Surrogate-model predictions

Task: estimate the surrogate r²SCAN+rVV10 result for yttrium dihydride (110) [Fm-3m]/cadmium diphosphide (100) [Pna2_1] (remark: this method failed a lab check: work of separation).
Answer: work per unit area to separate the interface into two free surfaces 1.39 J/m²

Q: What does surrogate r²SCAN+rVV10 give for Fd-3m HfMo2(110) on Fm-3m HgF2(110) (remark: this method failed a lab check: work of separation)?
A: The work per unit area to separate the interface into two free surfaces is 4.97 J/m².

Q: What does surrogate r²SCAN+rVV10 give for TiRe(100) [Pm-3m]/yttrium scandate (100) [Pnma] (remark: this method failed a lab check: work of separation)?
A: The work per unit area to separate the interface into two free surfaces is 2.34 J/m².

Task: estimate the surrogate r²SCAN+rVV10 result for tantalum(100) [Im-3m]/zirconium disilicide (001) [Cmcm].
Answer: work per unit area to separate the interface into two free surfaces 3.89 J/m²

Q: What does surrogate r²SCAN+rVV10 give for titanium ditelluride (0001) [P-3m1]/potassium arsenide (0001) [P6_3/mmc] (remark: this method failed a lab check: work of separation)?
A: The work per unit area to separate the interface into two free surfaces is 0.51 J/m².

Task: estimate the surrogate r²SCAN+rVV10 result for graphite-type carbon(0001) covered by strontium(001) (remark: this method failed its lab check).
Answer: reversible work per unit area to separate the interface into two free surfaces 0.68 J/m²

Task: estimate the surrogate r²SCAN+rVV10 result for vanadium pentoxide (001) covered by iridium(001) (remark: this method failed a lab check: a work of adhesion's change between two substrates).
Answer: reversible work per unit area to separate the interface into two free surfaces 1.16 J/m²

Q: What does surrogate r²SCAN+rVV10 give for scandium monogermanide (001) [Cmcm]/hafnium oxide (001) [P4_2/nmc] (remark: this method failed a lab check: work of separation)?
A: The work per unit area to separate the interface into two free surfaces is 1.55 J/m².

Q: What does surrogate r²SCAN+rVV10 give for SrZnF4(001) [I4_1/a]/magnesium tungstate (010) [P2/c]?
A: The work per unit area to separate the interface into two free surfaces is 0.84 J/m².

Task: estimate the surrogate r²SCAN+rVV10 result for NbPd3(101) [I4/mmm]/pentamolybdenum trisilicide (100) [I4/mcm].
Answer: work per unit area to separate the interface into two free surfaces 4.71 J/m²

Task: estimate the surrogate r²SCAN+rVV10 result for TiTc(100) [Pm-3m]/LiZn(111) [Fd-3m].
Answer: work per unit area to separate the interface into two free surfaces 2.63 J/m²

Task: estimate the surrogate r²SCAN+rVV10 result for hafnium disilicide (010) [Cmcm]/V3Sb(111) [Pm-3n].
Answer: work per unit area to separate the interface into two free surfaces 4.03 J/m²